According to ML-r2SCAN, a neutral S vacancy in RuPS [P2_1/c, no. 14] (S-rich limit) has a formation energy of 4.15 eV.

According to ML-r2SCAN, a neutral Hf vacancy in NaSrHfNbO6 [F-43m] (Hf-rich) has a formation energy of 15.52 eV.

According to ML-HSE06, a neutral O vacancy in SrPbSiO4 [P212121] (O-rich) has a formation energy of 5.04 eV.

At the ML-r2SCAN level, a neutral S vacancy in Ga2TeS4 [I4/m] (S-rich) shows a formation energy of 2.26 eV.

At the ML-r2SCAN level, a neutral Rh vacancy in SrZr2RhS7 [P2_1/c, no. 14] (Rh-rich limit) shows a formation energy of 2.59 eV.

According to ML-r2SCAN, a neutral Au vacancy in Pd2AuCd [P4/mmm, no. 123] (Au-rich limit) has a formation energy of 1.38 eV.

According to ML-r2SCAN, a neutral O vacancy in zinc aluminate [Fd-3m, no. 227] (O-rich limit) has a formation energy of 6.30 eV.

At the ML-HSE06 level, a neutral O vacancy in BaHfGeO5 [C2/c, no. 15] (O-rich limit) shows a formation energy of 3.99 eV.

At the ML-r2SCAN+rVV10 level, a neutral Sb vacancy in SrIrSb [Pnma, no. 62] (Sb-rich limit) shows a formation energy of 3.21 eV.

According to ML-r2SCAN, a neutral Ga vacancy in HgGaN [Pnma] (Ga-rich) has a formation energy of 2.88 eV.

At the ML-r2SCAN level, a neutral Ge vacancy in Ba2ZnGe2O7 [P-421m] (Ge-rich) shows a formation energy of 8.53 eV.

At the ML-LDA level, a neutral Tl vacancy in Dy2TlCr3Ir7 [C2/m, no. 12] (Tl-rich limit) shows a formation energy of 1.67 eV.